WMo2Te4S2 [P3m1] was studied in ML-HSE, where its estimated band gap equals 0.1 eV.

Ge7Te [P2/m] was studied in ML-HSE, where its estimated band gap equals 0.1 eV.

Ba4Bi2Sb2Se5O5 [Cc] was studied in ML-HSE, where its estimated band gap equals 1.8 eV.

SnBi3 [Im-3m] was studied in ML-HSE, where its estimated band gap equals 0.0 eV.

SbAuS3 [P21/c] was studied in ML-HSE, where its estimated band gap equals 1.6 eV.

Within ML-HSE06+D3, K2LiCuS2 [P-4m2] is found to have an estimated band gap of 2.8 eV.

La6Gd3Bi5Te4C [C2/m] was studied in ML-HSE, where its estimated band gap equals 0.0 eV.

LiMg6AlO8 [Fm-3m] was studied in ML-HSE, where its estimated band gap equals 7.2 eV.